Estimates, from a fitted model

Columns: ML-estimated energy gap [electron-volts]; ML-estimated formation enthalpy [eV/atom]
Ba0.16ZnCu2Ge0.84Se4 = 1.5, -0.52
Be0.86Cu0.14O (space group P63mc) = 3.9, -2.80
LaSeCl = 2.6, -2.50
LiBSe2 = 3.4, -0.70
Cd0.62Zn0.38O = 2.8, -1.47
FeH4C4B6 (space group Pbca) = 2.3, -0.13
Tl4GeI6 = 2.1, -0.55
Ce15Zn8N25 = 1.7, -1.38
PrSeH (space group P63/mmc) = 2.0, -1.63
ZnAl1.2Ga0.8S4 = 3.9, -1.17
Rb2PdCl4I2 = 1.6, -1.22
CuS0.952N0.952C0.9Br0.1 = 3.8, 0.15
Sr2Ti4O9F2 = 3.1, -3.46
CaSi2O4.9N0.1 (space group C2/c) = 7.3, -3.23
BiP3(ZnO4)3 = 4.0, -2.18
AsNiS3 (space group C2/m) = 1.3, -0.33
Lu2SrMnO6 = 2.0, -3.20
Bi0.5O4TaY0.5 = 3.5, -2.90
CdIn2AgBiS6 = 1.6, -0.53
ScSe0.94Te0.06I (space group Pmmn) = 1.8, -1.67
CsLiCrO4 = 2.7, -2.11
Ga(SbS2)2 = 1.9, -0.48
GeC2N4 (space group Fd-3m) = 4.6, 0.24
Sr2BaSeO6 (space group P21/c) = 3.9, -2.49